Estimates, from a fitted model

For each compound: ML-estimated refractive index; ML-estimated volume per atom V₀ [Å³]; ML-estimated formation energy [eV/atom]; ML-estimated hardness [GPa]; ML-estimated bandgap [eV]
strontium neodymium oxide (SrNd₂O₄): 2.0, 15.91, -3.53, 6.0, 4.87
rubidium neodymium cadmium iodide (Rb₆Nd₂CdI₁₄): 1.9, 45.2, -1.57, 0.63, 3.21
CaGe0.53Si0.47O3: 1.8, 11.25, -3.02, 11.5, 5.56
mercury iridium oxide (Hg₂IrO₄): 2.7, 14.35, -0.67, 3.61, 1.15
strontium dysprosium aluminum oxide (SrDyAlO₄): 1.9, 12.24, -3.61, 9.6, 5.92
cubic K₂Ca₂Mo₃O₁₂ [P2₁3]: 1.7, 16.77, -2.47, 3.06, 4.08
lanthanum praseodymium aluminum oxide (La₂Pr₃Al₃O₁₂): 2.1, 12.32, -3.69, 10.2, 5.34
AgGd(SiO3)2: 1.8, 13.02, -2.89, 6.6, 4.42
thallium cobalt chloride (Tl₂CoCl₄): 1.9, 27.9, -1.09, 0.60, 3.28
MgSnF₆ (magnesium hexafluorostannate): 1.4, 13.50, -3.20, 2.84, 7.76
monoclinic neodymium tantalum telluride (NdTaTe₄) [C2/c]: 3.4, 30.0, -0.90, 1.72, 0.28
AgSrCO3F: 1.7, 14.32, -2.12, 2.53, 4.23
Bi6SeO12: 2.3, 15.66, -1.15, 2.97, 2.98
MnHg₂H₆Br₂: 2.0, 16.75, -0.23, 0.86, 3.35
NH₄ZnCl₃: 1.6, 15.39, -0.89, 0.81, 5.82
GeC (germanium carbide): 2.8, 11.92, 0.12, 24.4, 2.58
barium titanium phosphide (Ba₅Ti₂P₆): 3.1, 29.6, -1.22, 3.72, 0.88
barium neodymium scandium oxide (BaNdScO₄): 2.1, 15.17, -3.66, 7.5, 4.96
P₁₃Gd: 3.5, 20.1, -0.32, 4.68, 0.96
Rb6Zr3Ga3IO17: 1.8, 15.39, -2.46, 6.4, 3.83
Ba3Al2Ge3O12: 1.7, 14.82, -2.87, 8.0, 5.10
LiNaWO4: 1.7, 12.67, -2.34, 3.77, 4.85
Ba3In2H12O12: 1.7, 10.90, -1.67, 1.84, 4.36
calcium cobalt iodide (CaCo₃I₈): 2.3, 33.8, -0.64, 1.20, 2.98